# Surrogate-model predictions for materials that may not exist (not calculations)

Ca2NiSO2 (P-1, No. 2)
functional: ML-r²SCAN+rVV10
cohesive energy per atom: 5.3 eV per atom

BaRaZnN2 (I4mm, No. 107)
functional: ML-r2SCAN
cohesive energy per atom: 3.5 eV per atom

K3CuVAs3 (Pmn21)
functional: ML-r2SCAN
cohesive energy per atom: 3.0 eV per atom

Mg3Sn7 (C2/m, No. 12)
functional: ML-r2SCAN
cohesive energy per atom: 2.7 eV per atom

Ag2BiSnTe4 (P2/m, No. 10)
functional: ML-r²SCAN+rVV10
cohesive energy per atom: 3.0 eV per atom

Nb5Cu (P4/mmm, No. 123)
functional: ML-r2SCAN
cohesive energy per atom: 6.0 eV per atom

K3BGd2S6 (C2/m, No. 12)
functional: ML-r²SCAN+rVV10
cohesive energy per atom: 4.7 eV per atom

RbKSnS3 (P-1, No. 2)
functional: ML-r2SCAN
cohesive energy per atom: 3.4 eV per atom